| Crystal | Space group | Case | Method | Surface energy [J/m2] |
|---|---|---|---|---|
| Al2InZnSiN5(10-1) | P21, #4 | - | ML-r2SCAN | 1.94 |
| PaAu2Sn intermetallic | P63/mmc, #194 | (10-10) slab | ML-r2SCAN | 1.09 |
| La3SnN (lanthanum tin nitride) | Pm-3m, #221 | (221) slab | ML-r2SCAN | 0.96 |
| PbRu2O6 (lead ruthenium oxide) | P-31m, #162 | (0001) slab | ML-r2SCAN | 0.43 |
| SbGaSe2(0001) | R-3m, #166 | - | ML-r2SCAN | 0.13 |
| VNb3 intermetallic | R-3m, #166 | (10-11) slab | ML-r2SCAN | 2.47 |
| MgO (magnesium oxide) | Fm-3m, #225 | (331) slab | ML-r2SCAN | 2.14 |
| ScPdSn intermetallic | F-43m, #216 | (210) slab | ML-r2SCAN | 1.29 |
| Ga7In24CrN32 (gallium indium chromium nitride) | Cm, #8 | (100) slab | ML-r2SCAN | 1.42 |
| Yb3Ir4Ge13 | Fmm2 | (010) surface | ML-r2SCAN | 1.08 |
| Ag2ZnCl4 (silver zinc chloride) | I-42m, #121 | (101) slab | ML-r2SCAN | 0.14 |
| TiCuIn2 | P4/mmm | (101) surface | ML-r2SCAN | 1.27 |
| Hf4CuTe10S | Amm2 | (100) surface | ML-PBEsol | 0.14 |
| SnMo2O5 (tin molybdenum oxide) | Cc, #9 | (010) slab | ML-r2SCAN | 1.07 |
| Zn2BaB3As2N3(10-10) | P321, #150 | - | ML-r2SCAN | 1.00 |
| Rh2GeSb(20-1) | P21/m, #11 | - | ML-r2SCAN+rVV10 | 1.63 |
| TiSiC2 | P63mc | (10-10) surface | ML-r2SCAN | 2.13 |
| TaNbB (tantalum niobium boride) | Pnma, #62 | (101) slab | ML-r2SCAN | 3.23 |
| In2GeSe2(11-20) | R3m, #160 | - | ML-r2SCAN+rVV10 | 0.72 |
| Ca2BiNbO6 | P21/c | (010) surface | ML-r2SCAN+U | 0.78 |
| Mg21Zn3As12P4 | C2/c | (100) surface | ML-r2SCAN+rVV10 | 0.80 |
| BiZnTi3Na2KO6(001) | C2, #5 | - | ML-r2SCAN+rVV10 | 0.46 |
| Ba7Al4Ga9 intermetallic | Fmm2, #42 | (131) slab | ML-r2SCAN | 0.67 |
| Ta5B6 (tantalum boride) | Cmmm, #65 | (100) slab | ML-r2SCAN | 3.62 |
| MnCoPtSn intermetallic | R-3m, #166 | (0001) slab | ML-r2SCAN | 1.17 |
| NiSbF | Pmmn | (001) surface | ML-r2SCAN | 0.16 |
| Sb16O21S3(-112) | P-1, #2 | - | ML-r2SCAN+rVV10 | 0.32 |
| BeSi3Ag2Se4S3(100) | Pc, #7 | - | ML-r2SCAN | 0.24 |
| HfMo5 intermetallic | Cmmm, #65 | (221) slab | ML-r2SCAN | 2.98 |
| ScAgSeS(11-20) | R3m, #160 | - | ML-r2SCAN+rVV10 | 0.69 |
| KLiMgS2 | I-4m2 | (114) surface | ML-r2SCAN | 0.49 |
| NaGaTi3O8 (sodium gallium titanium oxide) | Cm, #8 | (001) slab | ML-r2SCAN | 0.82 |